Estimated by a model fitted to DFT

P-3m1 Ti2O(10-10) on I4/mmm Ca4Bi2O(001) | ML-r2SCAN+rVV10 (remark: this method failed a lab check: work of separation) | work of separation per unit area 1.85 J m-2
Ti3Se4(10-10) grown on ThRh3(110) | ML-r2SCAN+rVV10 | work of separation per unit area 2.56 J m-2
P4/mmm FePt(100) on Fddd Ag2SO4(111) | ML-r2SCAN+rVV10 (remark: this method failed a lab check: work of separation) | work of separation per unit area 1.43 J m-2
CuZn(110)/Ta-terminated ε-Fe2N-structured Ta2N(0001) stack | ML-r2SCAN+rVV10 (remark: this method has passed no lab check, and failed one on pairs that react) | interface separation energy 4.18 J m-2
SrCuAs(10-10) grown on BaAu2P4(001) | ML-r2SCAN+rVV10 | work of separation per unit area 1.15 J m-2
P-3m1 Sb2Te(0001) on P21/m PbTi3O7(001) | ML-r2SCAN+rVV10 (remark: this method failed a lab check: work of separation) | work of separation per unit area 0.35 J m-2
Fm-3m TiN(100) on Fm-3m Pt(110) | ML-r2SCAN+rVV10 | work of separation per unit area 2.87 J m-2
Fm-3m Ni(100) on P6222 NbSi2(0001) | ML-r2SCAN+rVV10 | work of separation per unit area 4.94 J m-2